Values estimated by a neural network for possibly hypothetical materials:

layered LiNbO2(0001)/orthorhombic GeS(100) junction, fit 2
functional: ML-r2SCAN+rVV10 with HSE06 band edges
barrier height for holes going from LiNbO2 to GeS: 1.4 eV

cubic BaF2(110)/cubic ZnS(110) junction, fit 2
functional: ML-r2SCAN+rVV10 with HSE06 band edges
barrier height for holes going from BaF2 to ZnS: -3.8 eV

cubic MgSe2(100)/orthorhombic ScAlN2(010) [wurtzite (10-10)] junction
functional: ML-r2SCAN+rVV10 with HSE06 band edges
barrier height for holes going from MgSe2 to ScAlN2: 0.8 eV

pyrite-type PtAs2(100)/tetragonal CuInSe2(101) junction
functional: ML-r2SCAN+rVV10 with HSE06 band edges
barrier height for holes going from PtAs2 to CuInSe2: 0.2 eV

cubic SiGe(110)/tetragonal Ba2ZnN2(001) junction
functional: ML-r2SCAN+rVV10 with HSE06 band edges
barrier height for holes going from SiGe to Ba2ZnN2: 0.1 eV

tetragonal AlInAs2(112) [zincblende (110)]/tetragonal SnO2(100) junction
functional: ML-r2SCAN+rVV10 with HSE06 band edges
barrier height for holes going from AlInAs2 to SnO2: 3.1 eV

tetragonal SrWO4(001)/cubic C(100) junction
functional: ML-r2SCAN+rVV10 with HSE06 band edges
barrier height for holes going from SrWO4 to C: -3.3 eV

tetragonal ZnSnP2(110)/cubic BaSnO3(100) junction
functional: ML-r2SCAN+rVV10 with HSE06 band edges
barrier height for holes going from ZnSnP2 to BaSnO3: 2.0 eV

orthorhombic YFeO3(100)/perovskite GdGaO3(100) junction
functional: ML-r2SCAN+rVV10 with HSE06 band edges
remark: 4f levels left out
barrier height for holes going from YFeO3 to GdGaO3: 0.9 eV

cubic CsCl(100)/rhombohedral BiI3(0001) junction
functional: ML-r2SCAN+rVV10 with HSE06 band edges
barrier height for holes going from CsCl to BiI3: -0.4 eV

cubic CdS(110)/cubic Y3Al5O12(100) junction, fit 3
functional: ML-r2SCAN+rVV10 with HSE06 band edges
barrier height for holes going from CdS to Y3Al5O12: 1.7 eV

SiO2(101) [I-42d]/rhombohedral CuAlO2(01-12) junction
functional: ML-r2SCAN+rVV10 with HSE06 band edges
barrier height for holes going from SiO2 to CuAlO2: -3.3 eV

I4/mmm Ba2HfS4(001) on Fm-3m SrO(100), fit 2
functional: ML-r2SCAN+rVV10 with HSE06 band edges
barrier height for holes going from Ba2HfS4 to SrO: 0.6 eV

orthorhombic Si2N2O(100)/orthorhombic Ag3PS4(010) junction
functional: ML-r2SCAN+rVV10 with HSE06 band edges
barrier height for holes going from Si2N2O to Ag3PS4: -2.1 eV

Pnma Ca2Si(011) on Cmcm MgTi2O5(001)
functional: ML-r2SCAN+rVV10 with HSE06 band edges
barrier height for holes going from Ca2Si to MgTi2O5: 4.0 eV

tetragonal ZnGeP2(110)/orthorhombic PdS2(001) junction
functional: ML-r2SCAN+rVV10 with HSE06 band edges
barrier height for holes going from ZnGeP2 to PdS2: -0.2 eV